These calculated values have been blurred a little, so none is exact

Formula; Symmetry; Case; Method; Remark; Result
monoclinic HfO2; P21/c; La_Hf-Y_Hf pair; approximate HSE06; the host may rearrange around La_Hf–Y_Hf(0); transition level above valence band (0/-2) 0.69 eV
monoclinic ZrO2; -; Al at a site normally held by Zr immediately neighbouring C on the O sublattice; approximate HSE06; "the host may rearrange around Al_Zr–C_O(+5); Al_Zr–C_O(+5) may not be converged"; +5/+3 ionization level above the VBM 1.54 eV
quartz (SiO2); P3221; C_O substitutional defect directly beside substitutional Ga on the Si site; approximate HSE06; C_O–Ga_Si can rearrange into a lower defect; (-1/-2) level measured from the valence band maximum 5.32 eV
zinc-blende GaSb; -; Te replacing a Sb atom next to a missing Ga atom; approximate HSE06; -; -1/-2 level relative to the VBM 0.29 eV
β-Si3N4; -; C on Si's site next to C on Si's site; approximate HSE06; -; energy of the 0/-2 transition above the valence band top 3.48 eV
β-Ga2O3; -; complex of S occupying one O site and Ge at a site normally held by Ga at nearest-neighbour separation; approximate HSE06; "Ge_Ga–S_O(+5) may not be converged; the host may rearrange around Ge_Ga–S_O(+5)"; transition level above valence band (+5/+3) 0.95 eV
tetragonal GeO2; -; complex of a germanium vacancy and a missing oxygen atom; approximate HSE06; "the host may rearrange around v_Ge–v_O(+1); v_Ge–v_O can rearrange into a lower defect"; +1/-1 level relative to the VBM 1.16 eV
h-BN; -; Al on B's site next to B on N's site; approximate HSE06; -; transition level above valence band (+1/0) 1.21 eV
bixbyite Y2O3; -; Al atom occupying an Y site paired with a H atom at an interstitial site; approximate HSE06; -; thermodynamic charge transition level (+1/-1) from the valence band 4.01 eV
zircon-type HfSiO4; -; P on Si's site; approximate HSE06; -; transition level above valence band (+1/-1) 5.56 eV
zinc-blende InP; F-43m; S_P-V_In complex; approximate HSE06; "S_P–v_In(+1) can rearrange into a lower defect; S_P–v_In can rearrange into a lower defect"; location of ε(+1/0) above the valence band edge 0.43 eV
wurtzite GaN; -; missing Ga atom next to a V_N vacancy; approximate HSE06; a lower state of v_Ga–v_N(+2) may be missing; E(+2/+1) − E_VBM 0.63 eV
Hf0.5Zr0.5O2 in hafnia's polar orthorhombic form, with Hf and Zr in alternate (001) planes; -; one La atom in place of a host Hf atom paired with F at a site normally held by O at nearest-neighbour distance; approximate HSE06; the host may rearrange around F_O–La_Hf(+2); +2/+1 ionization level above the VBM 0.9 eV
silicon; -; In on Si's site next to In on Si's site; approximate HSE06; -; transition level above valence band (0/-1) 0.86 eV
C; Fd-3m; Be-on-C substitution adjacent to O on the C sublattice; approximate HSE06; -; -1/-2 level, VBM-referenced 4.74 eV
rock-salt MgO; -; Al on Mg's site next to N on O's site; approximate HSE06; -; thermodynamic charge transition level (+1/0) from the valence band 1.97 eV
sphalerite-type CdTe; -; Ag on Cd's site next to P on Te's site; approximate HSE06; the host may rearrange around Ag_Cd–P_Te(0); (+2/0) level measured from the valence band maximum -0.03 eV
fluorite CaF2; -; La_Ca-O_F complex; approximate HSE06; the host may rearrange around La_Ca–O_F(-2); transition level for 0/-2 relative to the VBM 9.68 eV
sapphire (Al2O3); -; complex of one La atom in place of a host Al atom and La at a site normally held by Al at nearest-neighbour separation; approximate HSE06; -; E(+1/0) − E_VBM 1.27 eV
rhombohedral LaAlO3; R-3c; vacancy left by a missing O atom adjacent to N at a site normally held by O; approximate HSE06; -; location of ε(+3/+2) above the valence band edge 1.16 eV
sinoite (Si2N2O); -; C on N's site next to a vacancy of N; approximate HSE06; C_N–v_N can rearrange into a lower defect; -1/-2 level, VBM-referenced 4.8 eV
crystalline InGaZnO4, with Ga and Zn ordered in rows; -; first-neighbour pair formed by a vacancy left by a missing O atom and one Ga atom in place of a host Zn atom; approximate HSE06; -; thermodynamic charge transition level (+3/+1) from the valence band 2.71 eV
2H-WSe2; P63/mmc; substitutional Re on the W site and N occupying one Se site side by side; approximate HSE06; at or just beyond a band edge in HSE06; ε(+1/0) − E_V -0.25 eV
wurtzite AlN; -; C_N-Zn_Al pair; approximate HSE06; -; transition level for -1/-2 relative to the VBM 3.01 eV
zircon, ZrSiO4; -; vacancy left by a missing Zr atom adjacent to a single P atom replacing Si; approximate HSE06; "the host may rearrange around P_Si–v_Zr(+1); P_Si–v_Zr can rearrange into a lower defect"; +1/-1 level, VBM-referenced 1.54 eV